Estimates, from a fitted model

Columns: ML-estimated volume per atom [Å³]; ML-estimated melting point T_m [kelvin]; ML-estimated thermal conductivity [W/(m K)]; ML-estimated Young's modulus [GPa]
Cd4O32S3Ta4Tm6 | 12.4 1600 1.32 130
Na2Ag4TeO6 | 14.2 980 1.04 58
RbSrAsS4 | 28 1000 1.08 28
Cr2Mn3TePb3O14 | 12.5 1400 1.55 130
As7AgBrNO7 | 17.8 740 1.08 43
CaCoAg2W3O12 | 12.6 1300 1.21 100
Rb2SnTe4 | 40 800 0.483 19
orthorhombic PrRuC2 (Amm2) | 14.1 2000 11.5 190